None of the values below was calculated or measured; each is a machine-learned estimate of what the named method would yield. Some random noise has been added.

The value we adopt for the ML-predicted r2SCAN best-site segregation energy (interface minus semiconductor interior) of one F atom in an interstitial position located at the Ge(111)/Yb boundary (remark: an idealized interface) is -3.4 eV.
Result for one N atom in place of a host Si atom located at the Si(111)/Hf3Si2 (U3Si2 type) boundary (remark: an idealized interface), ML-predicted r2SCAN level, segregation energy (minimum dopant energy over interface sites minus its energy within the semiconductor): about -2.87 eV.
Applied to Nb2O5(111) (B-type pentoxide structure) covered first with 1.2e15 atoms/cm² of S and then with Au(111) (remark: this method failed a lab check: a work of adhesion's change between two substrates), ML-predicted r2SCAN+rVV10 gives the film-substrate work of separation (including relaxation, with the impurity remaining on the surface where it is more stable) as 0.3 J/m2.
In the ML-predicted HSE06 description of an added Ru atom on top of the layer in the first coordination shell of an added Cl atom on top of the layer in monolayer MoS2, the complex binding energy (sum of the two neutral formation energies minus that of the neutral pair) is 3.8 eV.
The defect-pair binding energy for the 1NN complex of La substituting for Si with the Li_Ge substitutional defect in SiGe, ordered as zinc blende (the real alloy is random) (remark: all defects neutral), according to ML-predicted HSE06, is 3.0 eV.
The table lists the ML-predicted HSE06 attachment energy (one extra neutral interstitial joining a neutral cluster, positive if bound) for a complex of one vacancy and four Te on adjoining lattice sites in silicon with an interstitial Pd atom attached as 1.0 eV.
